Machine-learning estimates, not calculations

* film of LaCu2(10-11) on YSi(111): ML-predicted r2SCAN+rVV10 work of separation W_sep 1.95 J/m²
* film of LuPd(100) on NbAs(103): ML-predicted r2SCAN+rVV10 work of separation W_sep 3.13 J/m²
* film of Ir(100) on Sb2S3(101): ML-predicted r2SCAN+rVV10 (remark: this method failed a lab check: work of separation) work of separation W_sep 3.12 J/m²
* film of BP(110) on Li3Sb(110): ML-predicted r2SCAN+rVV10 work of separation W_sep 1.15 J/m²
* film of Pd20Te7(01-12) on Ta2Ni(101): ML-predicted r2SCAN+rVV10 work of separation W_sep 4.12 J/m²
* Pb(111) coating on Co2Si-structured Ni2Si(100): ML-predicted r2SCAN+rVV10 (remark: this method has passed no lab check, and failed one on pairs that react) work of separation W_sep 1.85 J/m²
* P63/m Nb3S4(10-10) on P213 PtAl(110): ML-predicted r2SCAN+rVV10 work of separation W_sep 1.91 J/m²
* film of LuS(100) on NbAs2(20-1): ML-predicted r2SCAN+rVV10 work of separation W_sep 2.05 J/m²
* film of CuAl(11-2) on Cd(10-11): ML-predicted r2SCAN+rVV10 work of separation W_sep 1.81 J/m²
* Pnma IrSi(010) on Pm-3m LaZn(110): ML-predicted r2SCAN+rVV10 work of separation W_sep 3.08 J/m²
* film of MgAu(111) on ErMg(111): ML-predicted r2SCAN+rVV10 work of separation W_sep 2.7 J/m²
* film of WN(10-10) on Pr2O2Se(01-11): ML-predicted r2SCAN+rVV10 (remark: this method failed a lab check: work of separation) work of separation W_sep 0.91 J/m²